Estimated by a model fitted to DFT

| crystal | symmetry | system | theory | migration barrier [eV] |
|---|---|---|---|---|
| BeO | P63mc | Ga migration by the vacancy mechanism, wurtzite, on Be's site, paired with a vacancy of Be, charge -1 | ML-estimated r2SCAN | 1.99 |